Values estimated by a neural network (not calculations)

Within ML-r2SCAN, largely disordered MoRu on amorphous Al2O3 (remark: a learned potential made the glass; this method failed a lab check) is found to have an effective work function of 4.34 eV.
Within ML-r2SCAN, AlRe on amorphous HfO2 with 7 O/nm² between them (remark: a learned potential made the glass; this method failed a lab check) is found to have an effective work function of 3.96 eV.
Within ML-r2SCAN, FeRu on top of amorphous ZrO2 (remark: a learned potential made the glass; this method failed a lab check) is found to have an effective work function of 4.41 eV.
SbHf on top of amorphous HfSiO4 was studied in ML-r2SCAN (remark: a learned potential made the glass; this method failed a lab check), where its effective work function equals 4.24 eV.
Within ML-r2SCAN, Nb3Bi on amorphous HfO2 with 4.5 O/nm² between them (remark: a learned potential made the glass; this method failed a lab check) is found to have an effective work function of 4.17 eV.
Within ML-r2SCAN, Os3Si on top of amorphous Al2O3 (remark: a learned potential made the glass; this method failed a lab check) is found to have an effective work function of 4.50 eV.
crystalline Ti3AlC4 on top of amorphous HfO2 was studied in ML-r2SCAN (remark: a learned potential made the glass; this method failed a lab check), where its effective work function equals 3.52 eV.
largely disordered Zr3Tc on amorphous Al2O3 was studied in ML-r2SCAN (remark: a learned potential made the glass; this method failed a lab check), where its effective work function equals 3.58 eV.
largely disordered AlIr on top of amorphous HfO2 was studied in ML-r2SCAN (remark: a learned potential made the glass; this method failed a lab check), where its effective work function equals 4.05 eV.
AgMo on top of amorphous HfO2 was studied in ML-r2SCAN (remark: a learned potential made the glass; this method failed a lab check), where its effective work function equals 3.86 eV.
Mo on top of amorphous ZrO2 was studied in ML-r2SCAN (remark: a learned potential made the glass; this method failed a lab check), where its effective work function equals 4.03 eV.
Within ML-r2SCAN, MoRu on amorphous Al2O3 with 2 O/nm² between them (remark: a learned potential made the glass; this method failed a lab check) is found to have an effective work function of 4.44 eV.
Within ML-r2SCAN, RhY on top of amorphous SiO2 (remark: a learned potential made the glass; this method failed a lab check) is found to have an effective work function of 3.30 eV.
Within ML-r2SCAN, largely disordered SnBa on top of amorphous HfSiO4, with 4.5 interfacial O atoms per nm² (remark: a learned potential made the glass; this method failed a lab check) is found to have an effective work function of 3.82 eV.
PdSi3 on top of amorphous Al2O3 was studied in ML-r2SCAN (remark: a learned potential made the glass; this method failed a lab check), where its effective work function equals 4.08 eV.
Within ML-r2SCAN, ReZn on top of amorphous Al2O3 (remark: a learned potential made the glass; this method failed a lab check) is found to have an effective work function of 3.89 eV.
crystalline V3Ru on amorphous HfO2 was studied in ML-r2SCAN (remark: a learned potential made the glass; this method failed a lab check), where its effective work function equals 3.93 eV.
Within ML-r2SCAN, Mn3Ca on top of amorphous Al2O3 (remark: a learned potential made the glass; this method failed a lab check) is found to have an effective work function of 3.28 eV.
Al3Sb on top of amorphous Al2O3 was studied in ML-r2SCAN (remark: a learned potential made the glass; this method failed a lab check), where its effective work function equals 3.66 eV.
AuRe on amorphous Al2O3 was studied in ML-r2SCAN (remark: a learned potential made the glass; this method failed a lab check), where its effective work function equals 4.68 eV.
Within ML-r2SCAN, PtZr on top of amorphous HfO2, with 4.5 interfacial O atoms per nm² (remark: a learned potential made the glass; this method failed a lab check) is found to have an effective work function of 3.90 eV.
largely disordered Sc on top of amorphous ZrO2 was studied in ML-r2SCAN (remark: a learned potential made the glass; this method failed a lab check), where its effective work function equals 3.51 eV.
Within ML-r2SCAN, HfY on top of amorphous SiO2 (remark: a learned potential made the glass; this method failed a lab check) is found to have an effective work function of 3.21 eV.
TaTc on top of amorphous Al2O3 was studied in ML-r2SCAN (remark: a learned potential made the glass; this method failed a lab check), where its effective work function equals 4.00 eV.